Surrogate-model predictions

[ML-r²SCAN+rVV10] CaS2 (calcium disulfide) in Fdd2, No. 43, neutral S vacancy, S-rich: E_form = 0.58 eV
[ML-r²SCAN+rVV10] C7H8BrNOZn in P212121, No. 19: effective hole mass = 5.9 m_0
[ML-DFT-r2SCAN] (100)-oriented Al4Au4Cu11NiPt2 surface in Pmm2, No. 25: E_ads(H) from r2SCAN = -0.45 eV
[ML-DFT-r2SCAN] RaGe2O5 in P-1: optical dielectric constant calculated with r2SCAN = 3.50
[ML-r²SCAN on a learned potential's paths] MoB2 (molybdenum diboride) in R-3m, No. 166, B hopping between interstitial positions, path: the easiest: migration energy barrier = 1.48 eV
[ML-r²SCAN+rVV10] Cs2TeOF4 in Cmcm, (010) surface: surface energy per unit area = 0.25 J m-2
[ML-DFT-r2SCAN] crystalline Ba3ZrN4/amorphous Al2O3 interface, interfacial oxygen 4.5 nm⁻² (remark: a learned potential made the glass; this method failed a lab check): EWF = 3.65 eV
[ML-r²SCAN+rVV10] amorphous Hf/Ge-doped Al2O3 (13 cation % Hf and 8 cation % Ge) (remark: a learned potential made the glass): ΔEf = -3.16 eV per atom
[ML-r²SCAN+U] (112)-oriented Br3Ce2N surface in I41/a, No. 88: surface energy per unit area = 0.31 J m-2
[ML-DFT-r2SCAN] Co4Y11Zn9 in Cmmm, No. 65: compression modulus = 67 GPa
[ML-DFT-r2SCAN] Hg2LiTh in Fm-3m, No. 225 (remark: without LO-TO splitting): ω_max(Γ) = 198 cm^-1
[ML-DFT-r2SCAN] H-terminated diamond(001)/CoAl interface: interface energy E_int = 2.34 J m-2
[ML-DFT-r2SCAN] LaSi4Tc3 in Pm, No. 6: Drude plasma energy ħΩ_p = 2.17 eV
[ML-r²SCAN+rVV10] NbO(110) with a monoclinic MoO2(100) overlayer, lattice match 3 (remark: this method failed a lab check): work of separation (WoS) = 2.47 J m-2
[ML-DFT-r2SCAN] AlIn3S6 in R3, No. 146: optical dielectric constant calculated with r2SCAN = 7.40
[ML-r²SCAN+U] CoSnNbO6 in P21, neutral Sn vacancy, Sn-rich: E_form = 9.44 eV